Values estimated by a neural network for materials that may not exist (not calculations):

Formula	Symmetry	Theory	Remark	Predicted band gap [eV]
KNdP4O12	R-3c	ML-HSE	4f levels left out	7.4
Ac2PO6	P321	ML-HSE	-	0.0
AcBiThO6	Imm2	ML-HSE	-	2.6
Zr4NS	C2/m	ML-HSE	-	0.0
BaLaF5	C2/c	ML-HSE	-	9.3
TlNbP2O8	Pnma	ML-HSE	-	4.2
CsAuI2	P63/mmc	ML-HSE06+D3	-	3.5
RbAuSiS3	C2/m	ML-HSE	-	2.8
NHS7	Pnma	ML-HSE	-	2.9
Sn8Cd23GeSe32	P-42m	ML-HSEsol	-	0.8
Cs2NaLi3F6	C2/m	ML-HSE	-	8.6
In5Ni3Sn2O10	P1	ML-HSE	-	0.4
AcMg7H12F5	Cmm2	ML-HSE	-	4.5
GdLuN2	R-3m	ML-HSE	-	0.7
ScAlV2O6	Cmcm	ML-HSE	-	3.0
RbNaCdCl4	Pmmn	ML-HSE	-	5.1
KTP-type thallium titanyl phosphate	-	ML-HSE	-	4.0
Na2YbSiO4	P2/m	ML-HSE	-	1.3
Cs2FrLaF6	P21/c	ML-HSE	-	7.7
AlCu3Sc2Se6	P-1	an ML model of an optimally tuned hybrid with spin-orbit coupling	-	1.9
Rh4Au2Pd3	C2/m	ML-HSE	-	0.0
Na2HfAsP	P3m1	ML-HSE	-	0.3
Bi2Sn2S5	P-3m1	ML-HSE06+D3	-	0.6
Hf2OP2	Cmc21	ML-evGW0	-	1.0